Values estimated by a neural network

| formula | space group | method | refractive index n in the crystallographic c direction at λ = 589 nm |
|---|---|---|---|
| CaLaCuSe₃ | Cmcm, No. 63 | ML-r²SCAN+rVV10 shifted to the HSE06 gap | 2.86 |
| Sr₂PO₃F | P4/nmm, No. 129 | ML-r²SCAN+U shifted to the HSE06 gap | 1.78 |